Approximate values: calculated results with some random noise added.

What does approximate r2SCAN with HSE06 band edges give for the n-type barrier height of V deposited on c-BN(001) (remark: this method failed its lab check)? 2.99 eV.
For the (2+/-) CTL below the CBM for N on O's site next to N on O's site in MgO (Fm-3m), the approximate HSE06 value is 4.01 eV.
With the approximate r2SCAN+rVV10 functional, the ideal work of separation for an Ag(111)/TiC(110) stack works out to about 2.82 J m⁻².
According to approximate HSE06, the segregation energy from bulk In$_{0.25}$Ga$_{0.75}$N for S substituting for N at the In$_{0.25}$Ga$_{0.75}$N/GaN(0001) heterointerface (2.85×10¹⁴ per cm²) equals -0.11 eV.
Our approximate r²SCAN estimate of the work of separation W$_{sep}$ without relaxation for the amorphous SiO$_2$/Be interface (remark: a learned potential made the glass) is about 2.26 J m⁻².
